Learned estimates of DFT results for materials that may not exist (not first-principles results).

When NpSc2Tl2Pt2Se3S7 (I41) is calculated with ML-HSE06, the high-frequency dielectric constant is 9. When CsSrI3 (Pnma) is calculated with ML-r²SCAN, the bulk modulus is 13 GPa. We ran ML-HSE06 on Sr4La2Bi2Mg3NiTa4O24 (P-1) and found that its estimated electronic band gap is 4.4 eV. When Nd2YAg3Se2SO3 (P-1) is calculated with ML-r²SCAN (remark: without LO-TO splitting), the top zone-centre optical mode is 521 1/cm.